CeP₂Sr (space group R3̄m), temperature: 300 K
functional: ML-r2SCAN meta-GGA
isotopically pure lattice thermal conductivity: 10.7 W/mK

CdSe₂Zn (space group I4̄2d), temperature: 300 K
functional: ML-r2SCAN+rVV10
isotopically pure lattice thermal conductivity: 5.8 W/mK

K₃P₂S₈Tb (space group Pmmn), temperature: 300 K
functional: ML-r2SCAN meta-GGA
isotopically pure lattice thermal conductivity: 0.54 W/mK

Ge₃Mo₃O₁₆SSn (space group Pca2₁)
functional: ML-r2SCAN meta-GGA
direction-averaged phonon thermal conductivity of the isotopically pure crystal at 300 K from the Boltzmann transport equation with r2SCAN: 4.5 W/mK

Ag₄Bi₂ErS₈Sc (space group P312), temperature: 300
functional: ML-r2SCAN+rVV10
direction-averaged phonon thermal conductivity of the isotopically pure crystal at 300 K from the Boltzmann transport equation with r2SCAN: 0.61 W/mK

Ca₂In₂O₂S₃ (space group P3̄m1), temperature: 300 K
functional: ML-r2SCAN+rVV10
isotopically pure lattice thermal conductivity: 8.3 W/mK

As₂Zn (space group Pna2₁)
functional: ML-r2SCAN+rVV10
direction-averaged phonon thermal conductivity of the isotopically pure crystal at 300 K from the Boltzmann transport equation with r2SCAN: 11.1 W/mK

BaNO₆P (space group P1), temperature: 300 K
functional: ML-r2SCAN meta-GGA
isotopically pure lattice thermal conductivity: 1.17 W/mK

GaHO₂ (space group Pnma), temperature: 300 K
functional: ML-r2SCAN+U
isotopically pure lattice thermal conductivity: 12.2 W/mK

AgF₇GeK₂ (space group P1̄), temperature: 300 K
functional: ML-r2SCAN meta-GGA
isotopically pure lattice thermal conductivity: 0.65 W/mK

AsNaSiTe (space group Pca2₁)
functional: ML-r2SCAN+rVV10
direction-averaged phonon thermal conductivity of the isotopically pure crystal at 300 K from the Boltzmann transport equation with r2SCAN: 0.73 W/mK

Hf3GeO8 (space group P-1), at 300 K
functional: ML-r2SCAN meta-GGA
isotopically pure lattice thermal conductivity: 4.4 W/mK

Ge₆Se₁₄Sn₃Zr (space group C2/c), temperature: 300 K
functional: ML-r2SCAN+rVV10
isotopically pure lattice thermal conductivity: 1.00 W/mK

Ba2SnSbAs (space group P21/m), at 300 K
functional: ML-r2SCAN+rVV10
isotopically pure lattice thermal conductivity: 1.16 W/mK

GaO₃Y (space group Pnma), temperature: 300 K
functional: ML-r2SCAN+U
isotopically pure lattice thermal conductivity: 7.1 W/mK

BaCaCo₂Fe₂O₈ (space group Pc), temperature: 300 K
functional: ML-r2SCAN+U
isotopically pure lattice thermal conductivity: 2.21 W/mK

Fe3Ge2O8 (space group Pnnm), at 300 K
functional: ML-r2SCAN+U
isotopically pure lattice thermal conductivity: 6.0 W/mK

Al₃B₃Mg₂O₁₄Y₂ (space group P1), temperature: 300 K
functional: ML-r2SCAN meta-GGA
isotopically pure lattice thermal conductivity: 5.5 W/mK

Ag₅Br₂S₄V (space group Amm2), temperature: 300 K
functional: ML-r2SCAN meta-GGA
isotopically pure lattice thermal conductivity: 0.298 W/mK

YCaNbO5 (space group Pbam), at 300 K
functional: ML-r2SCAN meta-GGA
isotopically pure lattice thermal conductivity: 2.38 W/mK

NbO₁₆Te₂Y₅ (space group P2₁), temperature: 300
functional: ML-r2SCAN meta-GGA
direction-averaged phonon thermal conductivity of the isotopically pure crystal at 300 K from the Boltzmann transport equation with r2SCAN: 3.09 W/mK

HgMg₂Se₄Zn (space group I4̄2m)
functional: ML-r2SCAN+rVV10
direction-averaged phonon thermal conductivity of the isotopically pure crystal at 300 K from the Boltzmann transport equation with r2SCAN: 2.54 W/mK

O₈TcZn₆ (space group C2/m), temperature: 300 K
functional: ML-r2SCAN meta-GGA
isotopically pure lattice thermal conductivity: 4.5 W/mK

ZnFOK (space group Pnma)
functional: ML-r2SCAN meta-GGA
direction-averaged phonon thermal conductivity of the isotopically pure crystal at 300 K from the Boltzmann transport equation with r2SCAN: 1.65 W/mK

NiSi64 (space group P-43m)
functional: ML-r2SCAN meta-GGA
direction-averaged phonon thermal conductivity of the isotopically pure crystal at 300 K from the Boltzmann transport equation with r2SCAN: 32.0 W/mK

Al₃PS₃ (space group Pmn2₁), temperature: 300 K
functional: ML-r2SCAN meta-GGA
isotopically pure lattice thermal conductivity: 18.8 W/mK

AgCr₂NdO₈ (space group I4̄), temperature: 300 K
functional: ML-r2SCAN meta-GGA
isotopically pure lattice thermal conductivity: 1.99 W/mK

O₃Se (space group P2₁), temperature: 300 K
functional: ML-r2SCAN meta-GGA
isotopically pure lattice thermal conductivity: 2.28 W/mK

Al₂S₄Sr (space group P4/nbm), temperature: 300 K
functional: ML-r2SCAN+rVV10
isotopically pure lattice thermal conductivity: 5.2 W/mK

BeMg₂Se₃ (space group Cc), temperature: 300 K
functional: ML-r2SCAN+rVV10
isotopically pure lattice thermal conductivity: 15.9 W/mK

Ba₂Ge₃O₁₆Si₃Sr₂ (space group P2/m), temperature: 300 K
functional: ML-r2SCAN+U
isotopically pure lattice thermal conductivity: 1.58 W/mK

InLiS₃SeZn₂ (space group Pmn2₁), temperature: 300 K
functional: ML-r2SCAN meta-GGA
isotopically pure lattice thermal conductivity: 9.6 W/mK